Surrogate-model predictions

Within ML-predicted r2SCAN+rVV10, the Ga-terminated Ti2GaC (0001)/Ca (001) interface (remark: this method has passed no lab check, and failed one on pairs that react) is found to have a work of separation of 1.94 J/m².

Within ML-predicted r2SCAN+rVV10, hexagonal WB2 (0001)/hexagonal YGa2 (11-20) is found to have a work of separation of 3.76 J/m².